According to ML-r2SCAN meta-GGA, TaYLaN3 (P2_1/m) has a reflectance (650 nm) of 32 %.
According to ML-r2SCAN meta-GGA, Sr3Co7Ni2BPt12 (C2/m) has a reflectance (650 nm) of 61 %.
According to ML-r²SCAN+rVV10, Bi2SrAs2 (R-3m) has a reflectance (650 nm) of 44 %.
According to ML-r2SCAN meta-GGA, ZnRh4Mg3 (Pmma) has a reflectance (650 nm) of 56 %.
At the ML-r2SCAN meta-GGA level, Co2CaSiGe (Pmma) shows a reflectance (650 nm) of 49 %.
According to ML-r2SCAN meta-GGA, Y3IrGe3 (C2/m) has a reflectance (650 nm) of 41 %.
According to ML-r2SCAN meta-GGA, Ca3Y12AlPd2Pt6 (Pmc21) has a reflectance (650 nm) of 55 %.
According to ML-r2SCAN meta-GGA, IrRhSrB2 (I-4m2) has a reflectance (650 nm) of 38 %.
At the ML-r2SCAN meta-GGA level, Ir2Pa2Mg (Immm) shows a reflectance (650 nm) of 52 %.
At the ML-r2SCAN meta-GGA level, PtCaSr2O6 (P2_1/c) shows a reflectance (650 nm) of 15 %.
According to ML-r2SCAN meta-GGA, Sn2La (Cmmm) has a reflectance (650 nm) of 58 %.
According to ML-r2SCAN meta-GGA, In9BaLi3 (C2/m) has a reflectance (650 nm) of 74 %.
At the ML-r2SCAN meta-GGA level, TiCoRhPt (Pmmm) shows a reflectance (650 nm) of 63 %.
At the ML-r2SCAN meta-GGA level, Cu2NdAs2O4Te2 (C2/m) shows a reflectance (650 nm) of 28 %.
According to ML-r2SCAN meta-GGA, Mo2Rh3 (I4/mmm) has a reflectance (650 nm) of 71 %.
At the ML-r2SCAN meta-GGA level, Ta3Zn (Pm-3n) shows a reflectance (650 nm) of 62 %.